Predictions of a model fitted to DFT for materials that may not exist.

ML-r2SCAN predicts that cesium cobalt germanide (CsCo$_{24}$Ge$_{26}$) (C2) has a volume of 14 Å³/atom.
ML-r2SCAN gives MgAl$_6$Mo$_4$Ru$_4$Rh (P4mm) a volume of 14 Å³/atom.
ML-r2SCAN gives Mg$_2$PtGa intermetallic (Fm-3m) a volume of 16 Å³/atom.
ML-r2SCAN+U predicts that Rb$_3$B$_6$O$_{10}$Cl (R3m) has a volume of 14 Å³/atom.
ML-r2SCAN+U predicts that AgTi$_7$V$_7$O$_{24}$(TeO$_4$) (P1) has a volume of 13 Å³/atom.
ML-r2SCAN gives calcium silver silicide (Ca$_4$Ag$_2$Si) (R-3m) a volume of 27 Å³/atom.
ML-r2SCAN gives Al$_2$CoPd$_9$ intermetallic (P4/mmm) a volume of 14 Å³/atom.
ML-HSE06 predicts that SrBaLa$_3$GaO$_8$ (Amm2) has a volume of 16 Å³/atom.